{"formula": "HgCuPS₄", "sg": "I-4, #82", "xc": "ML-r²SCAN+rVV10 and r²SCAN", "largest harvesting figure [GPa]": 2.89}
{"formula": "La₃CoO₆", "sg": "Cmc2₁, #36", "xc": "ML-r2SCAN", "largest harvesting figure [GPa]": 0.91}
{"formula": "Tc₄Se₄S₃O", "sg": "P6₃mc, #186", "xc": "ML-r²SCAN+rVV10 and r²SCAN", "largest harvesting figure [GPa]": 0.10}
{"formula": "RaGa₂As₂O₇", "sg": "R32, #155", "xc": "ML-r2SCAN", "largest harvesting figure [GPa]": 1.00}
{"formula": "NaMgZnAlTe₄", "sg": "Pc, #7", "xc": "ML-r2SCAN", "largest harvesting figure [GPa]": 0.28}
{"formula": "Fe(BrO₃)₂", "sg": "P2₁, #4", "xc": "ML-r²SCAN and HSE06", "largest harvesting figure [GPa]": 1.76}
{"formula": "Be₂SbN₃", "sg": "Cmc2₁, #36", "xc": "ML-r2SCAN", "largest harvesting figure [GPa]": 3.11}
{"formula": "WSeS", "sg": "P63", "xc": "ML-r²SCAN+rVV10 and r²SCAN", "largest harvesting figure [GPa]": 0.24}